# Output of a DFT surrogate for known or invented materials

[ML-r2SCAN+rVV10] Na11Nb4O16(100) slab in C2/m, from the bulk band edges: IP = 4.72 eV